| Formula | Symmetry | System | Theory | Energy cost of swapping two nearby atoms [eV] |
|---|---|---|---|---|
| magnesium ruthenium sulfide (Mg$_{2}$RuS$_{4}$) | P4$_{1}$22 | single Mg ↔ Ru site swap, charge: 0 | ML-DFT (r2SCAN) | 0.42 |
| EuOF | P2$_{1}$/c | single F ↔ O site swap, charge: 0 | ML-DFT (r2SCAN) | 0.56 |
| Ta$_{5}$Ca$_{3}$ intermetallic | P6$_{3}$/mcm | single Ca ↔ Ta site swap, charge: 0 | ML-DFT (r2SCAN) | 1.63 |
| thallium aluminum arsenide (TlAl$_{3}$As$_{4}$) | P$\bar{4}$3m | single Al ↔ Tl site swap, charge: 0 | ML-DFT (r2SCAN) | -0.10 |
| hafnium sulfide (Hf$_{3}$S$_{2}$) | I4/mmm | single Hf ↔ S site swap, charge: 0 | ML-r2SCAN+rVV10 | 5.79 |
| praseodymium gallium oxide (PrGa$_{3}$O$_{6}$) | P$\bar{1}$ | single Ga ↔ Pr site swap, charge: 0 | ML-DFT (r2SCAN) | 2.79 |
| MnGa2AlS6 | C2/c | Mn and Ga on each other's sites, charge: 0 | ML-r2SCAN+rVV10 | 0.47 |
| zinc cobalt oxide (ZnCo$_{2}$O$_{4}$) | I4$_{1}$/amd | single Co ↔ Zn site swap, charge: 0 | ML-r2SCAN+U | 1.03 |
| FeN | Pnma | N and Fe on each other's sites, charge: 0 | ML-DFT (r2SCAN) | 6.31 |
| La2Be31Si2 | P-3 | La and Be on each other's sites, charge: 0 | ML-DFT (r2SCAN) | 5.03 |
| barium calcium tin antimonide (Ba$_{2}$CaSn$_{3}$Sb$_{8}$) | R3c | single Ca ↔ Ba site swap, charge: 0 | ML-r2SCAN+rVV10 | -0.04 |
| palladium copper arsenide (Pd$_{8}$CuAs$_{2}$) | Cm | single Cu ↔ As site swap, charge: 0 | ML-DFT (r2SCAN) | 0.66 |
| La$_{4}$CuPdAu$_{6}$ intermetallic | P2 | single Cu ↔ Au site swap, charge: 0 | ML-DFT (r2SCAN) | 0.04 |
| Ba$_{2}$GeO$_{4}$ | Pnma | single Ba ↔ Ge site swap, charge: 0 | ML-DFT (r2SCAN) | 6.79 |
| CaAl2 | P63/mmc | Al and Ca on each other's sites, charge: 0 | ML-DFT (r2SCAN) | 2.58 |
| TaNi2Al3 | P4/mmm | Ni and Ta on each other's sites, charge: 0 | ML-DFT (r2SCAN) | 1.53 |
| SnCdAg$_{2}$Te$_{3}$S | Cm | single Ag ↔ Cd site swap, charge: 0 | ML-r2SCAN+rVV10 | 0.06 |
| Ga$_{2}$AsP | Pmc2$_{1}$ | single P ↔ Ga site swap, charge: 0 | ML-DFT (r2SCAN) | 2.95 |
| Ba3Sr5Al12Cd2In8O40 | P-1 | Ba and Sr on each other's sites, charge: 0 | ML-DFT (r2SCAN) | 0.13 |
| erbium gallium telluride (Er$_{2}$GaTe) | Cmcm | single Er ↔ Ga site swap, charge: 0 | ML-DFT (r2SCAN) | 3.86 |
| La2MnCuAs2O2 | P3m1 | Cu and Mn on each other's sites, charge: 0 | ML-DFT (r2SCAN) | 0.08 |
| radium protactinium oxide (Ra$_{3}$Pa$_{2}$O$_{8}$) | C2/m | single Pa ↔ Ra site swap, charge: 0 | ML-r2SCAN+rVV10 | 2.72 |
| SrPdGa intermetallic | P$\bar{6}$2m | single Ga ↔ Sr site swap, charge: 0 | ML-DFT (r2SCAN) | 1.84 |
| Ge3CdSe4 | P-43m | Cd and Ge on each other's sites, charge: 0 | ML-r2SCAN+rVV10 | -0.05 |